The numbers that follow are not calculations or measurements: all are machine-learned estimates of what the specified method would give. Some random noise has been added.

Within estimated r2SCAN, the segregation energy (dopant energy at the best interface site minus that inside the semiconductor) for a single beryllium atom replacing Si at the interface of TaIr₃ on silicon (100) (remark: an idealized interface) comes to -2.1 eV.
Next is an interface between antimony and silicon (110) containing substitutional magnesium (remark: an idealized interface), where estimated r2SCAN puts the segregation energy at -1.8 eV.
Note that the estimated r2SCAN bulk-to-interface transfer energy (dopant energy at the best interface site minus that in the semiconductor) for the tantalum carbide (rock salt)/silicon (110) heterointerface hosting selenium on the Si sublattice (remark: an idealized interface) is about -1.9 eV.
As for interstitial sodium at the boundary between germanium (111) and a film of Ta₅Sb₄ (remark: an idealized interface), the segregation energy (minimum dopant energy over interface sites minus its energy within the semiconductor) with estimated r2SCAN comes out at -1.8 eV.
Estimated r2SCAN predicts the interfacial segregation energy for the titanium nitride/silicon (100) interface with tellurium substituting for Si (remark: an idealized interface) to be about -2.7 eV.
[estimated r2SCAN] The dopant segregation energy (best interface site relative to the semiconductor interior, negative if the interface is preferred) for the tantalum interstitial where hafnium trialuminide meets germanium (110) (remark: an idealized interface) is -2.63 eV.
[estimated r2SCAN] The interfacial segregation energy (energy at the preferred interface site, taking the semiconductor interior as zero) for the chromium interstitial placed at the Au₃Cu-on-silicon (100) interface (remark: an idealized interface) is about -1.3 eV.
Using estimated r2SCAN, we find that the bulk-to-interface segregation energy for a single nitrogen interstitial at the interface that silicon (100) forms with TiAl₂ (remark: an idealized interface) is about -3.1 eV.
Property: interfacial segregation energy (energy at the preferred interface site, taking the semiconductor interior as zero); system: magnesium on a host lattice site at the interface that silicon (110) forms with Au₂Ga (remark: an idealized interface); estimated r2SCAN value: -2.0 eV.
For a system consisting of the nickel interstitial in the interfacial region of Pd₂Ge (Fe2P type)/silicon (111) (remark: an idealized interface), the estimated r2SCAN segregation energy is -1.4 eV.
For the gold interstitial at the buried interface of niobium pentoxide-covered silicon (100) (remark: an idealized interface; a learned potential made the glass), we find the estimated r2SCAN dopant segregation energy to be -3.2 eV.
For reference, the estimated r2SCAN energy of segregation (dopant at the optimal interface site minus dopant in the semiconductor) for the Ga₀.₉Al₀.₁O₁.₅/silicon (100) interface with the B_Si substitutional defect (remark: an idealized interface; a learned potential made the glass) is -0.4 eV.
Q: What is the estimated r2SCAN segregation energy per dopant atom for an interstitial oxygen atom at the interface that SiGe (100) forms with Y₃Si₅ (AlB2 type with ordered vacancies) (remark: an idealized interface)? A: -1.4 eV.
For phosphorus occupying one Si site at an interface site in the Hf₀.₇Ga₀.₃O₁.₈₅/SiGe₃ (001) stack (remark: an idealized interface; a learned potential made the glass), estimated r2SCAN gives the bulk-to-interface segregation energy as about -0.5 eV.
In this work, the segregation energy (minimum dopant energy over interface sites minus its energy within the semiconductor) for hafnium at an interstitial site at the plane of contact between Ni₃Sb and silicon (100) (remark: an idealized interface) at the estimated r2SCAN level is about -3.7 eV.
The estimated r2SCAN bulk-to-interface segregation energy for a single chlorine interstitial at the interface between lanthanum (fcc) and silicon (110) (remark: an idealized interface) is -5.35 eV.
Density functional theory with estimated r2SCAN puts the interface segregation energy (referenced to the dopant inside the semiconductor, negative if the best interface site attracts it) for palladium at an interstitial site at the interface of Ni₃Sb (relaxed from COD 1537947) on silicon (100) (remark: an idealized interface) at -1.93 eV.
With exchange and correlation described by estimated r2SCAN, the energy of segregation (dopant at the optimal interface site minus dopant in the semiconductor) for the Hf₅Ge₃/silicon (110) interface with the selenium-on-Si substitution (remark: an idealized interface) is -2.6 eV.
